Neural-network predictions for materials that may not exist (not simulated directly)

When CaSc₄Sn₅Te₁₂ in P1̄, triclinic is calculated with ML-r²SCAN, the r2SCAN electronic dielectric constant is 15.6.
We ran ML-r2SCAN+U and HSE06 on C₂H₇FeO₈P in P2₁/c, monoclinic and found that its high-frequency dielectric constant is 2.51.
We ran ML-HSE06 on O₅Sc₂Sn in C2/c, monoclinic and found that its high-frequency dielectric constant is 3.78.
When C₂O₄Rb₂ in P2₁/c, monoclinic is calculated with ML-HSE06, the high-frequency dielectric constant is 2.28.
We ran ML-HSE06 on Bi₂CuF₁₂ in P1̄, triclinic and found that its high-frequency dielectric constant is 2.55.
We ran ML-r²SCAN on Cs₃NdPb₄ in Cmcm, orthorhombic and found that its high-frequency dielectric constant is 11.6.
When ordered Mg₀.₂Cd₀.₈S in I4̄, tetragonal is calculated with ML-HSE06, the high-frequency dielectric constant is 4.83.
We ran ML-r²SCAN on Mg17Al12Cu2O37 in Cm and found that its high-frequency dielectric constant is 3.23.
When Mg2CoCl6 in P-31m is calculated with ML-HSE06, the high-frequency dielectric constant is 2.95.
When F₁₂HgSb₂ in R3̄, rhombohedral is calculated with ML-r²SCAN, the r2SCAN electronic dielectric constant is 2.32.
We ran ML-HSE06 on AuCl₂K₄LaNb₄O₁₄ in I4₁md, tetragonal and found that its high-frequency dielectric constant is 4.09.
When C₄H₁₀CoKN₂O₇ in P2/c, monoclinic is calculated with ML-HSE06, on the structure from r2SCAN+U, the high-frequency dielectric constant is 2.41.
When Ca₂HoInTe₅ in Cmc2₁, orthorhombic is calculated with ML-r²SCAN, the r2SCAN electronic dielectric constant is 8.4.
We ran ML-HSE06 on Zn3O2(CO3) in P6422 and found that its high-frequency dielectric constant is 3.26.
We ran ML-HSE06 on Ba₅O₄₀P₂Se₆W₆ in P1̄, triclinic and found that its high-frequency dielectric constant is 3.42.
When InO₆Y₃ in R3̄, rhombohedral is calculated with ML-HSE06, on the structure from r2SCAN, the high-frequency dielectric constant (HSE06) is 3.61.
We ran ML-r²SCAN on La3Al5O8Br8 in Cmm2 and found that its r2SCAN electronic dielectric constant is 3.20.
When O₁₄ScTi₄Y₃ in C222₁, orthorhombic is calculated with ML-HSE06, on the structure from r2SCAN+rVV10, the high-frequency dielectric constant (HSE06) is 4.94.
We ran ML-HSE06 on InNiO₆Ti in P3̄1c, trigonal and found that its high-frequency dielectric constant is 6.94.
We ran ML-r²SCAN on BCaF₅ in P2₁2₁2₁, orthorhombic and found that its high-frequency dielectric constant is 1.90.
We ran ML-HSE06 on C₂H₁₀O₃S in P2₁/c, monoclinic and found that its high-frequency dielectric constant is 2.36.
We ran ML-r²SCAN on LiO₂Y in P2₁/c, monoclinic and found that its high-frequency dielectric constant is 3.42.
We ran ML-r²SCAN on Ag2NiF4 in Pbam and found that its high-frequency dielectric constant is 3.34.
We ran ML-r²SCAN on Ba3AlO4F in P63/m and found that its high-frequency dielectric constant is 3.28.